Surrogate-model predictions

Within ML-estimated HSE06, Ta diffusing interstitially in wurtzite GaN (space group P6₃mc) (neutral) is found to have a migration barrier of 1.47 eV.

Within estimated r2SCAN, Pt migration by the interstitial mechanism in LiTaO3 (space group R3c) (rhombohedral, charge +2) is found to have a migration barrier of 2.13 eV.